According to ML-r²SCAN, CaSr2(AsO4)2 (P-1) (300 K) has a monoisotopic lattice thermal conductivity of 1.4 W/mK.
According to ML-r2SCAN+rVV10, C14H12Cl4Sn (C2/c) (at 300 K) has a monoisotopic lattice thermal conductivity of 1.1 W/mK.